A fitted model's guesses for known or invented materials (not first-principles results):

Co (0001)–SnSe monolayer interface by ML-r2SCAN+rVV10 -> work per unit area to rigidly separate the interface 2.30 J m⁻²